# Predictions of a model fitted to DFT for real and hypothetical materials

Formula; Space group; Method; Linear absorption coefficient (direct transitions, 589 nm) [per μm]
KPbAlF6; P-31c; ML-r2SCAN shifted to the HSE06 gap+SOC; 0.0
Cr2NiO6; Cmce; ML-r2SCAN+U+rVV10 shifted to the HSE06 gap; 0.0
Mn2Be6BCl3F16; P-1; ML-r2SCAN shifted to the HSE06 gap; 0.0
TlCrS2O8; P-3m1; ML-r2SCAN shifted to the HSE06 gap; 0.0
Gd3B2S6F3; C2/c; ML-r2SCAN shifted to the HSE06 gap; 0.0
Ac3Ga2RhO9; P-3m1; ML-r2SCAN shifted to the HSE06 gap; 0.0
Rb4Li5(AlO3)3; C2/c; ML-r2SCAN shifted to the HSE06 gap; 0.0
YIn3Hf3O12; P-1; ML-r2SCAN shifted to the HSE06 gap; 0.0
MgCdCu2Te2S2; C2; ML-r2SCAN shifted to the HSE06 gap; 18.5
Rb3BiSc2S6; C2/m; ML-r2SCAN shifted to the HSE06 gap+SOC; 0.0
Mo3SnTi4Rb2N4O14; C2; ML-r2SCAN shifted to the HSE06 gap; 0.0
Pt2PdCaO6; Cmmm; ML-r2SCAN shifted to the HSE06 gap; 0.2
antiferroelectric NH4H2PO4; -; ML-r2SCAN+rVV10 shifted to the HSE06 gap; 0.0
MgCd7Te16; C2; ML-r2SCAN+rVV10 shifted to the HSE06 gap; 19.0
C26H26Cd2N4O10; P-1; ML-r2SCAN+rVV10 shifted to the HSE06 gap; 0.0
ThBa2Si8O20; I422; ML-r2SCAN shifted to the HSE06 gap; 0.0